CoSi2 (111)/antimonene monolayer contact
functional: ML-r2SCAN+rVV10
unrelaxed work of separation: 0.79 J/m²

Ag2TaAsO6 (R3)
functional: ML-HSE06
predicted band gap: 2.64 eV

Cd3ZrSi2O9 (P2_1/c), vacant O site
functional: ML-DD-RSH-CAM
remark: further charges may be stable
transition level above valence band (0/-1): 5.73 eV

HfPdGa (P4/nmm)
functional: ML-r2SCAN
predicted band gap: 0.00 eV

glassy SiCaAlOx (Si:Ca:Al = 61:21:18)
functional: ML-r2SCAN+rVV10
remark: a learned potential made the glass
Young's modulus: 73 GPa

LaPt3Rh (P4mm)
functional: ML-r2SCAN
bulk modulus: 180 GPa

β-(InxGa1−x)2O3 (x = 0.25)/β-Al1.25In0.5Ga0.25O3 heterostructure grown on β-Al0.25In0.25Ga1.5O3(010)
functional: an ML model of a dielectric-dependent hybrid + SOC
remark: this method failed a lab check
electron barrier from the first layer into the second: 0.89 eV

Mg2Ti(CN2)N2 (C2/c)
functional: ML-r2SCAN+rVV10
mean electron effective mass: 1.10 m_e

NiMoO3 (Pnma), (001) surface
functional: ML-r2SCAN
ionization energy: 4.94 eV

crystalline Zr3Cu/a-ZrO2 interface, interfacial oxygen 4.5 nm⁻²
functional: ML-r2SCAN
remark: a learned potential made the glass; this method failed a lab check
effective work function: 3.57 eV

TiV6W5 (Immm)
functional: ML-r2SCAN
shear modulus: 59 GPa

TiN (100)/MoSi2N4 monolayer contact
functional: ML-r2SCAN+rVV10 with HSE06 band edges
remark: this method failed a lab check
electron barrier: -0.09 eV